Estimates for ideal, clean interfaces

Formula; Method; Remark; Work per unit area to separate the interface into two free surfaces [J m-2]
cubic HfRu(100)/rhombohedral BaTiF6(10-10) junction; ML-predicted r²SCAN+rVV10; this method failed a lab check: work of separation; 1.29
rhombohedral PtTe(0001)/tetragonal W5Si3(100) junction; ML-predicted r²SCAN+rVV10; -; 1.38
fcc Cu(110)/hexagonal Ru(10-11) junction; ML-predicted r²SCAN+rVV10; -; 3.83
I4/mcm Mo2B(101) on R3m MoS2(0001); ML-predicted r²SCAN+rVV10; this method failed a lab check: work of separation; 1.55